AlFe₅Cu₂MoPd₃ [No. 1] was studied in ML-r2SCAN, where its stiffness matrix element C13 equals 122 GPa.